## W$_{3}$V$_{8}$Ca (P3m1)
ML-DFT-r2SCAN results
RMS Fermi velocity: 2.10 ×10⁵ m/s

## C9H25NOPbSi2 (P-1)
ML-r²SCAN + spin-orbit coupling results
r2SCAN E$_{g}$ w/ SOC: 3.57 eV

## BiLi$_{2}$Sr$_{2}$SbH$_{2}$ (P4mm)
ML-DFT-HSE06 results
crystal density: 4.93 g/cm^3

## YLi$_{3}$C$_{3}$O$_{6}$ (P1)
ML-DFT-HSE06 results
bandgap calculated with spin–orbit coupling (SOC): 4.65 eV

## ScHfCu6 (Pmm2)
ML-DFT-r2SCAN results
ρ$_{0}$ × λ: 13.0 ×10⁻¹⁶ Ω m²

## In$_{3}$RbAs$_{2}$Te$_{2}$ (I-4m2)
ML-r²SCAN+rVV10 results
estimated smallest direct band-gap energy E$_{g}$,dir: 0.60 eV

## Cd$_{5}$BaS$_{6}$ (C2/m)
ML-r²SCAN+rVV10 shifted to the HSE06 gap results
direct optical absorption onset E$_{onset}$ at 10 μm⁻¹: 3.26 eV

## Rb$_{2}$SbV$_{2}$O$_{7}$ (I4/mmm)
ML-DFT-r2SCAN results
spin polarisation at the Fermi level: 100 %